ML-HSE06 with spin–orbit coupling predicts that AlSb/In0.3125Ga0.6875As on InP(110) (remark: this method failed a lab check) has a barrier height for holes going from AlSb to In0.3125Ga0.6875As of 0.4 eV.

ML-r²SCAN gives Cs2SrTa2O7 (space group I4/mmm) an ε_inf of 4.0.

ML-r²SCAN predicts that HgBe7Te8 (space group P-42m) has an ε_inf of 7.4.

ML-r²SCAN gives amorphous As67La19Ti14 oxide (remark: a learned potential made the glass) an estimated E_g (with band tails) of 3.2 eV.

ML-r²SCAN gives SiO2/HfO2 (amorphous, oxide dipole layer with Po/Sc = 75/25) (remark: a learned potential made the glass; this method failed a lab check; the HfO2 is largely crystalline) a ΔV_T of -0.78 V.

an ML model of a learned potential predicts that (Ta2O5)0.48(Ga2O3)0.32(La2O3)0.2 glass has a mass density of 6.1 g/cm³.

an ML model of the study of a defect (r²SCAN+rVV10, against HSE06's band edges, with one trapped carrier's self-interaction removed) predicts that Mg on Al's site in Al2Te2Se (space group Cc) (remark: further charges may be stable) has a formation energy of the defect with the Fermi level at mid-gap, under growth conditions that favour it of 0.3 eV.

ML-r²SCAN+D3 predicts that Ga18Ge21Si24Te37 glass (at.%) (remark: a learned potential made the glass) has a formation energy per atom of -0.1 eV per atom.

ML-r²SCAN+rVV10 with HSE06 band edges predicts that face-centered cubic Pt(100) on a hexagonal CuI(0001)B substrate, fit 3 (remark: this method failed a lab check) has a Φ_Bn of 1.9 eV.

ML-r²SCAN gives AlBiV2O8 (space group I-4m2) (remark: without LO-TO splitting) a highest phonon wavenumber at q = 0 (without LO–TO splitting) of 937 cm-1.

ML-r²SCAN with HSE06 band edges predicts that a SrGe/AlP(110) Schottky contact (remark: this method failed a lab check) has a Φ_Bn of 0.6 eV.

an ML model of a dielectric-dependent hybrid with spin–orbit coupling gives the interface of CaHfO3 with K0.5Ag0.5TaO3, pseudomorphic on SrTiO3(001) (remark: this method failed a lab check) a barrier height for electrons going from CaHfO3 to K0.5Ag0.5TaO3 of -2.6 eV.

ML-r²SCAN+rVV10 and HSE06 gives C4H12Cl2GeO4 (space group Imm2) a static k value of 4.1.

ML-r²SCAN+rVV10 predicts that LiYbAl3S6 (space group Pna21) has a bulk elastic modulus of 47 GPa.

ML-r²SCANh predicts that TlGe52Bi (space group R3m) (remark: without LO-TO splitting) has a highest phonon wavenumber at q = 0 (without LO–TO splitting) of 311 cm-1.

ML-r²SCAN+rVV10 predicts that (PbO)0.649(Ta2O5)0.236(B2O3)0.115 glass (remark: a learned potential made the glass) has a Young's modulus E of 43 GPa.

ML-r²SCAN gives HfF4 (space group P21/c) a bulk elastic modulus of 101 GPa.

ML-r²SCAN predicts that InSnGeTe3 (space group P3m1) has a formation energy of -0.2 eV per atom.

ML-r²SCAN+rVV10 gives a neutral Li-site vacancy in LiBiTe2 (space group Fdd2) (Li-rich chemical potentials) a defect formation energy of 2.0 eV.

ML-r²SCAN+rVV10 gives amorphous Ti77Pb23 oxide (remark: a learned potential made the glass) a formation energy per atom of -3.0 eV per atom.

ML-r²SCAN and r²SCAN+rVV10 gives La2GeF2 (space group R-3m) an ε_inf of 11.

ML-r²SCAN+rVV10 with HSE06 band edges gives a film of orthorhombic Y3TaO7(010) on t-ZrO2(001), fit 2 a barrier height for holes going from Y3TaO7 to ZrO2 of 1.8 eV.

ML-r²SCAN+rVV10 gives monolayer MoSi2N4 on NiAl(110) a work per unit area to rigidly separate the interface of 0.3 J/m².

ML-RPBE predicts that a Ti4CN3(01-15) slab (space group R-3m) has a N adsorption energy (RPBE) of -0.1 eV.

ML-r²SCAN+rVV10 with HSE06 band edges predicts that a film of orthorhombic InS(010) on rhombohedral Al4C3(0001) has a barrier height for holes going from InS to Al4C3 of -1.3 eV.

ML-r²SCAN predicts that KIr2O4 (space group P21/m) has a modulus of rigidity (G) of 34 GPa.

ML-r²SCAN gives Nd2AlIn3PtSe9 (space group P2/c) a modulus of rigidity (G) of 23 GPa.

ML-r²SCAN+rVV10 gives (HfO2)0.68(ZrO2)0.2(TiO2)0.12 glass (remark: a learned potential made the glass) a formation energy per atom of -3.7 eV per atom.

ML-r²SCAN+rVV10 predicts that Na3BiSe3 (space group P213) has a bulk elastic modulus of 25 GPa.

ML-r²SCAN predicts that Sc3Nb3In6Sb10S18 (space group P6322) has an average electron effective mass of 0.6 mₑ.

ML-r²SCAN gives LiInRh4O8 (space group F-43m) a hole eff. mass of 5 mₑ.

ML-r²SCAN predicts that a neutral Co vacancy in V4Co4Ni4SnSb3 (space group P-43m) (Co-rich) has a defect formation energy of 0.3 eV.